Task: estimate the ML-r2SCAN+rVV10 result for Cs₃LuSb₂ (#72).
Answer: E_f -0.80 eV per atom

Task: estimate the ML-r2SCAN+rVV10 with HSE06 band edges result for a Pt₃Sn (111)/zinc metatitanate (101̄4) (ilmenite type) stack.
Answer: n-SBH 1.74 eV

Task: estimate the ML-r2SCAN with HSE06's shift result for amorphous Si53Ta47 oxide (remark: a learned potential made the glass; this method failed a lab check).
Answer: predicted Tauc-plot optical bandgap 5.12 eV

Task: estimate the ML-r2SCAN+rVV10 result for a titanium nitride (001)/magnesium diboride (101̄1) (aluminium diboride type) stack (remark: this method failed a lab check).
Answer: interfacial work of separation 1.66 J/m2

Q: What does ML-r²SCAN give for Y₃PtN₂ (#194)?
A: The E_f is -1.58 eV per atom.

Q: What does ML-HSE give for substitutional Ru on the S site in ordered AgIn₀.₅Ga₀.₅S₂ (#82) (remark: further charges may be stable)?
A: The acceptor level (0/-) above E_v is 1.35 eV.

Q: What does ML-r2SCAN+rVV10 give for W(110) on ZrO2(100) (polar orthorhombic hafnia structure) (remark: this method failed a lab check)?
A: The interfacial work of separation is 2.25 J/m2.

Task: estimate the ML-r²SCAN result for RuRhTiSn (#216).
Answer: bulk elastic modulus 207 GPa

Task: estimate the ML-r2SCAN0 result for SrIn2GeWO10 (P212121).
Answer: high-frequency dielectric constant ε_∞ 3.55

Task: estimate the ML-r2SCAN+rVV10 with HSE06 band edges result for substitutional Nb on the Mo site in W₂MoSe₆ (#187) (remark: further charges may be stable).
Answer: acceptor level (0/-) above E_v 0.10 eV

Task: estimate the ML-r²SCAN result for ErSc₃MnRh₃ (#205).
Answer: ω_p 2.67 eV

Task: estimate the ML-r²SCAN result for BaCaScPd₉ (#123).
Answer: ω_p 3.80 eV